Estimates, from a fitted model

Each compound, then its ML-estimated Debye temperature [kelvins]
Li2Mn3C2 480
LaRu4Si12 550
TiGeFe2 570
tetragonal Ba2PrCu3O6 (P4/mmm) 340
ZrScVGe 340
SrPDy3 200
Mn0.1Ni0.9 450
Zr2Al0.11Sn0.89C 420
Fe2Se 260
CuI2 130
La3Nd5Sn3 190
Cu0.8Ir0.2 310
SrSi3Cu 450
LaTaTeCO 250
Ga9GdRh2 290
HfTi2Sn4 290
HfNi2P 340
Re2Mo4Se8 220
Rb3Sb2Mn0.05Au2.95 120
MgAsPd5 290
BeW3 410
cubic Sr8Zn7 (P213) 200
YbGe5 280
SrCo2 240